Estimated by a model fitted to DFT

formula, space group, system, method, remark, result
wurtzite GaN, P63mc, Cl_i defect and a vacancy on the N sublattice side by side, estimated HSE06, shallow levels aren't counted, position of the +2/+1 level above the VBM 1.65 eV
monoclinic HfO2, -, complex of a potassium atom at an interstitial site and a Li_i interstitial, surrogate HSE06, -, binding energy evaluated at the conduction band's bottom 0.31 eV